a-Lu0.5Ba0.5O0.91N0.23 on a 4H-SiC substrate by ML-r²SCAN with hybrid band edges (remark: a learned potential made the glass; this method failed a lab check) -> electron barrier -0.30 eV
In3Cu4Ge7P11 (I4_1/a) by ML-r²SCAN -> mean electron mass 0.258 electron masses